Estimated by a model fitted to DFT

We ran surrogate HSE06 on the first-neighbour pair formed by the N_O substitutional defect and the N-on-O substitution in monoclinic HfO2 (remark: shallow levels aren't counted) and found that its transition level for +1/-2 relative to the VBM is 2.59 eV.